Surrogate-model predictions

| Compound | Symmetry | Case | Functional | Result |
|---|---|---|---|---|
| rock-salt TiC | - | vacancy-mediated Mg_Ti (V_Ti partner) | surrogate r2SCAN | migration energy 4.9 eV |
| CaF2 | Fm-3m | interstitial S atom carrying total charge 0, fluorite-type | ML-predicted r2SCAN | diffusion barrier 0.76 eV |